Output of a DFT surrogate for materials that may not exist (not first-principles results):

ML-r²SCAN run on TiNdP in P63/mmc, #194 finished: reflectance at 650 nm = 50.2 %
ML-r2SCAN+rVV10 run on GaCo2As3Ir2 in P-6m2, #187 finished: maximum local magnetic moment = 0.92 μB